Al0.8Zr0.2O1.6 on top of AlGaAs2 by ML-r2SCAN with hybrid band edges (remark: a learned potential made the glass; this method failed a lab check) => CBO (Al0.8Zr0.2O1.6 relative to AlGaAs2) 1.49 eV
Ta0.8Ti0.2O1.46N0.63 on top of Si by ML-r2SCAN with hybrid band edges (remark: a learned potential made the glass; this method failed a lab check) => CBO (Ta0.8Ti0.2O1.46N0.63 relative to Si) 0.12 eV
Hf0.9La0.1O1.67N0.19 on top of GaAs by ML-r2SCAN with hybrid band edges (remark: a learned potential made the glass; this method failed a lab check) => CBO (Hf0.9La0.1O1.67N0.19 relative to GaAs) 1.86 eV
Ca0.7La0.3O1.15 on top of InAs by ML-r2SCAN with hybrid band edges (remark: a learned potential made the glass; this method failed a lab check) => CBO (Ca0.7La0.3O1.15 relative to InAs) 2.94 eV